Estimated by a model fitted to DFT

compound	symmetry	system	functional	remark	result
monoclinic HfO2	P21/c	Cd on Hf's site next to La on Hf's site	ML-hybrid DFT (HSE06)	shallow levels aren't counted	trap level Et − Ev (0/1-) 0.87 eV
cuprite Cu₂O	-	beryllium at an interstitial site adjacent to yttrium on the copper site	estimated hybrid DFT (HSE06)	-	pair binding energy (Y(Cu) (q = +1) + Beᵢ (q = +1) -> (Y(Cu)-Beᵢ) (q = +2), positive if bound) 0.12 eV
4H-SiC	-	Asᵢ migration, singly negative	estimated hybrid DFT (HSE06)	-	migration barrier 1.85 eV
monoclinic ZrO₂	P2₁/c, monoclinic	tantalum on the zirconium site adjacent to rhenium on the zirconium site	estimated hybrid DFT (HSE06)	-	pair binding energy (n-type limit, EF = Ec, positive if bound) 0.27 eV
wurtzite BeO	-	Asᵢ migration, triply positive	estimated DFT (r2SCAN)	-	migration barrier 1.93 eV
MgO	-	hydrogen at an interstitial site adjacent to rhenium on the magnesium site	estimated hybrid DFT (HSE06)	shallow levels aren't counted	trap level Et − Ev (0/1-) 5.53 eV
2H-WSe₂	P6₃/mmc, hexagonal	fluorine at an interstitial site adjacent to silicon on the tungsten site	surrogate hybrid DFT (HSE06)	shallow levels aren't counted	trap level Et − Ev (2-/3-) 1.2 eV
GaN	-	nitrogen self-interstitial adjacent to tin on the gallium site	estimated hybrid DFT (HSE06)	-	pair binding energy (Sn(Ga) (q = +1) + Nᵢ (q = -1) -> (Sn(Ga)-Nᵢ) (q = 0), positive if bound) 0.68 eV